Surrogate-model predictions (not simulated directly).

Q: What does ML-r2SCAN+rVV10 give for amorphous Zr0.42Al0.38Hf0.2O1.81 (remark: a learned potential made the glass)?
A: The formation energy E_f is -3.53 eV per atom.

Q: What does ML-r2SCAN+rVV10 give for amorphous Si54B23As18Zn5 oxide (remark: a learned potential made the glass)?
A: The formation energy E_f is -2.56 eV per atom.

Q: What does ML-r2SCAN give for amorphous Fe73Ni11B11P5 (remark: a learned potential made the glass)?
A: The formation energy E_f is 0.01 eV per atom.

Q: What does ML-r2SCAN+rVV10 give for amorphous Ti0.5Sc0.25Nb0.25O2 (remark: a learned potential made the glass)?
A: The formation energy E_f is -3.30 eV per atom.

Q: What does ML-r2SCAN give for amorphous B8Co58Fe22Ta12 (remark: a learned potential made the glass)?
A: The formation energy E_f is 0.04 eV per atom.

Q: What does ML-r2SCAN+rVV10 give for amorphous Ga11Se43Te46 (remark: a learned potential made the glass)?
A: The formation energy E_f is -0.07 eV per atom.

Q: What does ML-r2SCAN give for amorphous Nb6Si83Ta11 (remark: a learned potential made the glass)?
A: The formation energy E_f is 0.19 eV per atom.

Task: estimate the ML-r2SCAN+rVV10 result for amorphous S6Si40Sn6Te48 (remark: a learned potential made the glass).
Answer: formation energy E_f -0.02 eV per atom

Task: estimate the ML-r2SCAN result for amorphous B32Fe44Nb24 (remark: a learned potential made the glass).
Answer: formation energy E_f -0.10 eV per atom

Task: estimate the ML-r2SCAN+rVV10 result for amorphous Si76P24 oxynitride with 27% N (remark: a learned potential made the glass).
Answer: formation energy E_f -2.24 eV per atom

Task: estimate the ML-r2SCAN+rVV10 result for amorphous ZrOxNy (N/(N+O) = 0.28) (remark: a learned potential made the glass).
Answer: formation energy E_f -3.06 eV per atom

Task: estimate the ML-r2SCAN result for amorphous Ge0.6Zn0.4 (remark: a learned potential made the glass).
Answer: formation energy E_f 0.23 eV per atom

Q: What does ML-r2SCAN+rVV10 give for amorphous C36H50O7Si7 (density 1.902 g/cm³) (remark: a learned potential made the glass)?
A: The formation energy E_f is -0.31 eV per atom.

Task: estimate the ML-r2SCAN+rVV10 result for amorphous Zr55Ta32Nb13 oxide (remark: a learned potential made the glass).
Answer: formation energy E_f -3.34 eV per atom

Task: estimate the ML-r2SCAN+rVV10 result for amorphous Al8Ge40P24S28 (remark: a learned potential made the glass).
Answer: formation energy E_f -0.23 eV per atom

Q: What does ML-r2SCAN give for amorphous W83B13Ge4 (remark: a learned potential made the glass)?
A: The formation energy E_f is 0.29 eV per atom.